Surrogate-model predictions

cubic Y2O3 (Ia-3), complex formed by Mo at the Y position and Zr at the Y position (Mo_Y–Zr_Y) by surrogate HSE06 hybrid DFT => pairing energy (isolated defects minus complex) for (Mo_Y–Zr_Y)⁺ from Mo_Y⁰ + Zr_Y⁺ 0.18 eV